Parameter used for CeNa$_8$O$_6$ — ML-estimated elastic constant C11: 90 GPa
Parameter used for KCsCl2 — ML-estimated elastic constant C11: 44 GPa
Parameter used for Br$_5$Co$_2$Rb — ML-estimated elastic constant C11: 29 GPa
Parameter used for Cd$_{0.93}$Mg$_{0.07}$ — ML-estimated elastic constant C11: 80 GPa